Learned estimates of DFT results for real and hypothetical materials:

When trigonal Cs3EuSb2O6 in P-3m1 is calculated with ML-r²SCAN, the predicted logarithmic volume derivative of the minimum direct bandgap is -0.66 eV.

When In5VRu6 in Immm is calculated with ML-r²SCAN, the ε_2^inter(1.25 eV) is 21.4.

We ran ML-r²SCAN on hexagonal Nb3Cu4Ge2Pt9 in P6/mmm and found that its atomization energy per atom with SOC is 5.39 eV atom⁻¹.

When rhombohedral Sc4Ag2MgIn in R-3m is calculated with ML-r²SCAN, the absorption cross section per unit volume of a small sphere in water from 700 to 1350 nm is 8.13 μm²/μm³.